Estimates for ideal, clean interfaces

surrogate r2SCAN+rVV10 predicts that MgO2H2(0001) (P-3m1) grown on CdBr2(0001) (P6_3mc) [4H polytype] has an interfacial work of separation of 0.21 J/m2.
surrogate r2SCAN+rVV10 gives LaMg(100) (Pm-3m) grown on AuI(001) (P4_2/ncm) (remark: this method failed a lab check: work of separation) an interfacial work of separation of 2.35 J/m2.
surrogate r2SCAN+rVV10 predicts that Ir3Si(001) (I4/mcm) grown on GeAsSe(001) (Pnna) (remark: this method failed a lab check: work of separation) has an interfacial work of separation of 2.07 J/m2.
surrogate r2SCAN+rVV10 predicts that CuInSe2(110) (I-42d) grown on Rb2O(111) (Fm-3m) has an interfacial work of separation of 0.44 J/m2.
surrogate r2SCAN+rVV10 predicts that Cu3Al(021) (Pmmn) grown on Pt2Ge3(100) (Pnma) has an interfacial work of separation of 2.7 J/m2.
surrogate r2SCAN+rVV10 gives Ta2C(0001) (P-3m1) grown on VP(10-10) (P6_3/mmc) an interfacial work of separation of 3.99 J/m2.
surrogate r2SCAN+rVV10 predicts that Pm-3m Ti3AlC(110) on Fm-3m PbSe(100) (remark: this method failed a lab check: work of separation) has an interfacial work of separation of 2.85 J/m2.
surrogate r2SCAN+rVV10 gives Ni(111) (Fm-3m) grown on Cu2SiSe3(010) (Cc) (remark: this method failed a lab check: work of separation) an interfacial work of separation of 2.21 J/m2.
surrogate r2SCAN+rVV10 predicts that NbB2(10-11) (P6/mmm) grown on NiSi2(110) (Fm-3m) has an interfacial work of separation of 2.49 J/m2.
surrogate r2SCAN+rVV10 gives NbN(10-11) (P-6m2) grown on Co2MnGa(110) (Fm-3m) an interfacial work of separation of 3.92 J/m2.
surrogate r2SCAN+rVV10 gives TaRu(110) (P4/mmm) grown on Pd2Si(10-10) (P-62m) an interfacial work of separation of 4.24 J/m2.
surrogate r2SCAN+rVV10 predicts that Fm-3m Cu(110) on P63/mmc TiSe(10-10) has an interfacial work of separation of 1.51 J/m2.
surrogate r2SCAN+rVV10 gives P4/nmm Ta2Se(001) on Fm-3m Yb(110) an interfacial work of separation of 1.06 J/m2.
surrogate r2SCAN+rVV10 gives AgMg(110) on Mo2N(100) (anti-anatase structure) (remark: this method has passed no lab check, and failed one on pairs that react) an interfacial work of separation of 2.19 J/m2.
surrogate r2SCAN+rVV10 predicts that P6/mmm NbAu2(11-20) on I4/mmm Ba4Sb2O(001) (remark: this method failed a lab check: work of separation) has an interfacial work of separation of 1.45 J/m2.
surrogate r2SCAN+rVV10 predicts that PrB6(111) (Pm-3m) grown on YAg(111) (Pm-3m) has an interfacial work of separation of 2.1 J/m2.
surrogate r2SCAN+rVV10 gives K(110) (Im-3m) grown on NiSi3P4(102) (I-42m) (remark: this method failed a lab check: work of separation) an interfacial work of separation of 1.2 J/m2.
surrogate r2SCAN+rVV10 predicts that P42/mnm V8N(100) on Ia-3 Dy2O3(110) (remark: this method failed a lab check: work of separation) has an interfacial work of separation of 2.51 J/m2.
surrogate r2SCAN+rVV10 gives Rh(100) (Fm-3m) grown on SrMnO3(100) (Pm-3m) (remark: this method failed a lab check: work of separation) an interfacial work of separation of 3.04 J/m2.
surrogate r2SCAN+rVV10 predicts that Nb3Si2(100) (P4/mbm) grown on CuTe(001) (Pmmn) has an interfacial work of separation of 1.71 J/m2.
surrogate r2SCAN+rVV10 predicts that Ir2P(100) (Fm-3m) grown on InTe(100) (Fm-3m) has an interfacial work of separation of 2.47 J/m2.
surrogate r2SCAN+rVV10 predicts that TmMg(100) (Pm-3m) grown on ZrIr3(100) (Pm-3m) has an interfacial work of separation of 4.66 J/m2.
surrogate r2SCAN+rVV10 predicts that Ir2P(100) (Fm-3m) grown on SrPd2(111) (Fd-3m) has an interfacial work of separation of 2.89 J/m2.
surrogate r2SCAN+rVV10 gives RbBr(100) (Fm-3m) grown on BeSiN2(010) (Pna2_1) an interfacial work of separation of 0.65 J/m2.